# Approximate values from a learned model

Ba4LaBSb2O12 (P2_1/c, #14), (100) surface, from the bulk band edges
functional: ML-DFT (r2SCAN)
ionization energy: 5.54 eV